Approximate values: calculated results with some random noise added.

Method: approximate dielectric-dependent hybrid + SOC; property: VBM of β-Al₁.₅In₀.₂₅Ga₀.₂₅O₃ relative to β-AlGaO₃; structure: the β-Al₁.₅In₀.₂₅Ga₀.₂₅O₃–β-AlGaO₃ heterointerface, pseudomorphic on β-Al₁.₅In₀.₂₅Ga₀.₂₅O₃(010) (remark: this method failed a lab check: barrier for holes); value: about -0.02 eV.
The approximate HSE06 + SOC result for the VBM of Al₀.₈₁₂₅Ga₀.₁₈₇₅As relative to AlP₀.₆₈₇₅Sb₀.₃₁₂₅ of the AlₓGa₁₋ₓAs (x = 0.8125)–AlP₁₋ₓSbₓ (x = 0.3125) heterointerface, pseudomorphic on GaAs(001) is -0.23 eV.
Within approximate HSE06 + SOC, the VBM of In₀.₉₃₇₅Ga₀.₀₆₂₅As₀.₅₆₂₅P₀.₄₃₇₅ relative to In₀.₇₅Al₀.₂₅As for the In₀.₉₃₇₅Ga₀.₀₆₂₅As₀.₅₆₂₅P₀.₄₃₇₅–InₓAl₁₋ₓAs (x = 0.75) heterointerface, pseudomorphic on InP(110) comes to about -0.2 eV.
For Si/Si0.875Ge0.125 on Ge(001), the approximate HSE06 + SOC VBM of Si relative to Si₀.₈₇₅Ge₀.₁₂₅ is about -0.06 eV.
For reference, the approximate HSE06 + SOC VBM of Al₀.₅Ga₀.₅As₀.₆₂₅P₀.₃₇₅ relative to In₀.₃₇₅Al₀.₆₂₅P for the Al₀.₅Ga₀.₅As₀.₆₂₅P₀.₃₇₅–InₓAl₁₋ₓP (x = 0.375) heterointerface, pseudomorphic on GaAs(001) is 0.45 eV.
For Al0.3125Ga0.6875N/In0.125Ga0.875N on Mg0.0625Zn0.9375O(0001) (remark: this method failed a lab check: barrier for holes), the VBM of Al₀.₃₁₂₅Ga₀.₆₈₇₅N relative to In₀.₁₂₅Ga₀.₈₇₅N expected from approximate HSE06 + SOC is about -0.12 eV.
